A fitted model's guesses for known or invented materials

[ML-r2SCAN+rVV10] amorphous C₀.₄₉B₀.₂₈Si₀.₁₇N₀.₀₆ (2.207 g/cc) (remark: a learned potential made the glass): elastic modulus = 201 GPa
[ML-DFT (r2SCAN)] CuC5 (Cmcm), Cu and C on each other's sites, charge: 0: formation energy of a pair of neighbouring anti-site defects = 3.66 eV
[ML-DFT (r2SCAN)] Ti₃₄N₄₁ (Amm2, orthorhombic): resistivity ρ at 300 K = 88 μΩ cm
[ML-r2SCAN+rVV10] triclinic HZO (001) [baddeleyite (001)] on top of cubic tantalum nitride (100), lattice match 2 (remark: this method failed a lab check): work of separation (WoS) = 2.51 J/m^2
[ML-DFT (r2SCAN)] Cs₅NiIF₁₂ (P2₁, monoclinic): estimated VBM–CBM gap = 2.85 eV
[ML-r2SCAN+U] CaCoW₂O₈ (Pc, monoclinic): ΔEf = -2.35 eV per atom
[ML-DFT (r2SCAN)] Mn5Pb2 (Ibam), neutral Pb vacancy, Pb-rich: formation energy = 1.35 eV
[ML-hybrid DFT (HSE06)] LuAsO₄ (P2/c, monoclinic), v_{Lu} defect (remark: further charges may be stable): (+1/0) thermodynamic transition level above the valence band edge = 1.03 eV
[ML-DFT (r2SCAN)] ScCu₂Ga/CdZnTe₂ (110): specific interface energy γi = -0.02 J/m^2
[ML-DFT (r2SCAN)] amorphous Si₀.₈₅Ti₀.₁₅O₂ (remark: a learned potential made the glass): total dielectric constant (electronic + ionic) = 4.61
[ML-DFT (r2SCAN)] largely disordered CdTa on top of amorphous hafnium oxide, interfacial oxygen 2 nm⁻² (remark: a learned potential made the glass; this method failed a lab check): effective work function of the metal on the dielectric = 3.82 eV
[ML-HSE06+SOC] interface of gallium phosphide with InₓAl₁₋ₓAs (x = 0.0625), coherently strained to (001)-oriented GaAs (remark: this method failed a lab check): barrier height for holes going from GaP to In₀.₀₆₂₅Al₀.₉₃₇₅As = 0.22 eV
[ML-DFT (r2SCAN)] BiGa on top of amorphous silica (remark: a learned potential made the glass): work of adhesion Wad for rigid separation = 0.07 J/m^2
[ML-DFT (r2SCAN)] LaGaCo₂N₄ (C2/c, monoclinic): hole effective mass mp* = 2.43 mₑ
[ML-r2SCAN+rVV10] NaMg₂Al₂SbTe₄ (Cm, monoclinic) (remark: without LO-TO splitting): highest optical phonon frequency at Γ = 361 cm-1
[ML-r2SCAN+rVV10] Cs₂KEuBr₆ (C2/m, monoclinic): me* = 11.9 mₑ
[ML-r2SCAN+rVV10] hexagonal yttrium disilicide (101̄0) on top of rhombohedral MgAl₂Se₄ (0001) (remark: this method failed a lab check): work of separation (WoS) = 0.28 J/m^2
[ML-DFT (r2SCAN)] IrHgSn (P6₃mc, hexagonal), Hg–Sn antisite pair, charge: 0: formation energy of a pair of neighbouring anti-site defects = 0.41 eV
[an ML model of a calculation of effective masses (r2SCAN on HSE06+D3's structure, without spin-orbit coupling)] CdI2 (I-42d): avg. mh* = 1.23 mₑ
[ML-r2SCAN with hybrid band edges] amorphous Y₀.₉Ho₀.₁O₁.₅/gallium nitride insulator-semiconductor interface (remark: a learned potential made the glass; this method failed a lab check; 4f levels left out): barrier height for electrons going from GaN to Y₀.₉Ho₀.₁O₁.₅ = 1.32 eV
[an ML model of a dielectric-dependent hybrid+SOC] β-Al1.5In0.25Ga0.25O3/β-Al0.5In0.25Ga1.25O3 on β-Al0.5In0.25Ga1.25O3(−201) (remark: this method failed a lab check): barrier height for holes going from β-Al₁.₅In₀.₂₅Ga₀.₂₅O₃ to β-Al₀.₅In₀.₂₅Ga₁.₂₅O₃ = -0.34 eV
[ML-r2SCAN with HSE06 band edges] Mo₃Ge/gallium nitride (0001) (remark: this method failed a lab check): n-type Schottky barrier = 0.96 eV
[ML-DFT (r2SCAN)] ZrP₂O₆ (P4₂/m, tetragonal), (201) facet, from the bulk band edges: IP = 7.67 eV
[ML-DFT (r2SCAN)] Gd₂Zn₄Bi₂Cl₂O₉ (P1̄, triclinic), (001) facet: IP = 6.51 eV
[ML-hybrid DFT (HSE06)] CuC4N2H4Cl2 (C2/m), (20-1) surface, from the bulk band edges: IP = 7.50 eV
[ML-DFT (r2SCAN)] FeMo₂Ir₃ (I4̄3d, cubic) (remark: without LO-TO splitting): highest optical phonon frequency at Γ = 249 cm-1
[ML-HSE06+SOC] Al0.1875Ga0.8125As0.8125P0.1875/Al0.9375Ga0.0625As0.75P0.25 on GaAs(110) (remark: this method failed a lab check): barrier height for holes going from Al₀.₁₈₇₅Ga₀.₈₁₂₅As₀.₈₁₂₅P₀.₁₈₇₅ to Al₀.₉₃₇₅Ga₀.₀₆₂₅As₀.₇₅P₀.₂₅ = 0.46 eV
[ML-r2SCAN and r2SCAN+rVV10] NaSn2I4Br (Cmcm): static εr = 35.9
[ML-r2SCAN+rVV10] C₁₀H₁₃N₃O₆ (P1, triclinic): bulk modulus K = 17.6 GPa
[ML-r2SCAN+rVV10 with HSE06 band edges] Pnna BiTaO4(110) on P-4m2 CdZnTe2(001) [zincblende (100)]: barrier height for holes going from BiTaO₄ to CdZnTe₂ = -2.95 eV
[ML-DFT (r2SCAN)] CrB-type ThIr: elastic shear modulus = 29.9 GPa
[ML-HSE06+SOC] interface of In₀.₆₂₅Ga₀.₃₇₅As₀.₉₃₇₅P₀.₀₆₂₅ with In₀.₇₅Ga₀.₂₅As₀.₈₁₂₅P₀.₁₈₇₅, coherently strained to (001)-oriented InP (remark: this method failed a lab check): barrier height for holes going from In₀.₆₂₅Ga₀.₃₇₅As₀.₉₃₇₅P₀.₀₆₂₅ to In₀.₇₅Ga₀.₂₅As₀.₈₁₂₅P₀.₁₈₇₅ = 0.03 eV